Properties predicted by machine learning for real and hypothetical materials (not simulated directly).

- interface of InxGa1−xSb (x = 0.5) with In0.4375Al0.3125Ga0.25P, pseudomorphic on GaSb(001): ML-HSE06 + spin-orbit coupling (remark: this method failed a lab check) valence band lineup (first layer measured from the second layer) 0.94 eV
- interface of In0.5Al0.1875Ga0.3125As with Al0.9375Ga0.0625As0.5Sb0.5, pseudomorphic on InP(001): ML-HSE06 + spin-orbit coupling (remark: this method failed a lab check) valence band lineup (first layer measured from the second layer) -0.09 eV